Estimated by a model fitted to DFT

Formula & Functional & Remark & Result \\
\hline
film of cubic CoSi (100) on orthorhombic antiperovskite Sr$_3$SiO (010) & estimated r2SCAN+rVV10 & this method failed a lab check: work of separation & work per unit area to separate the interface into two free surfaces 1.55 J/m² \\
Fm-3m Au(100) on R-3m LaCuO2(01-12) & estimated r2SCAN+rVV10 & this method failed a lab check: work of separation & work per unit area to separate the interface into two free surfaces 1.11 J/m² \\
Fm-3m HoS(100) on Pnma SrRuO3(100) & estimated r2SCAN+rVV10 & - & work per unit area to separate the interface into two free surfaces 2.47 J/m² \\
film of B2 TbMg (110) on antiperovskite Ti$_3$InN (100) & estimated r2SCAN+rVV10 & - & work per unit area to separate the interface into two free surfaces 2.42 J/m² \\
film of c-BN (100) on antifluorite Be$_2$C (111) & estimated r2SCAN+rVV10 & - & work per unit area to separate the interface into two free surfaces 3.26 J/m² \\
film of cubic HoTl (110) on rhombohedral CsICl$_2$ (10$\bar{1}$1) & estimated r2SCAN+rVV10 & this method failed a lab check: work of separation & work per unit area to separate the interface into two free surfaces 2.11 J/m² \\
Pa-3 PdAs2(110) on Pnma SrGd2O4(001) & estimated r2SCAN+rVV10 & this method failed a lab check: work of separation & work per unit area to separate the interface into two free surfaces 0.81 J/m² \\
Fd-3m Gd2Sn2O7(110) on F-43m CdSe(110) & estimated r2SCAN+rVV10 & - & work per unit area to separate the interface into two free surfaces 0.53 J/m² \\
film of tetragonal Nb$_5$Si$_3$ (110) on tetragonal Ta$_5$Si$_3$ (110) & estimated r2SCAN+rVV10 & - & work per unit area to separate the interface into two free surfaces 6.02 J/m² \\
P63/mcm Ti5Si3(10-10) on R-3m PtCoO2(0001) & estimated r2SCAN+rVV10 & - & work per unit area to separate the interface into two free surfaces 7.01 J/m² \\
C2/m CuAl(001) on I41/a BaWO4(001) & estimated r2SCAN+rVV10 & this method failed a lab check: work of separation & work per unit area to separate the interface into two free surfaces 0.9 J/m² \\
film of cubic TiC (100) on hexagonal ScB$_2$ (0001) & estimated r2SCAN+rVV10 & - & work per unit area to separate the interface into two free surfaces 4.17 J/m² \\
N-terminated Ta$_2$N (0001)/Sn (100) interface & estimated r2SCAN+rVV10 & this method has passed no lab check, and failed one on pairs that react & reversible work per unit area to separate the interface into two free surfaces 0.98 J/m² \\
P63/mcm Y5Si3(10-10) on Immm RbO(013) & estimated r2SCAN+rVV10 & this method failed a lab check: work of separation & work per unit area to separate the interface into two free surfaces 0.33 J/m² \\
P6/mmm ScB2(11-20) on Pm-3m ScAl3(100) & estimated r2SCAN+rVV10 & - & work per unit area to separate the interface into two free surfaces 3 J/m² \\
film of tetragonal CuAu (110) on hexagonal ScTe (10$\bar{1}$3) & estimated r2SCAN+rVV10 & - & work per unit area to separate the interface into two free surfaces 2.2 J/m² \\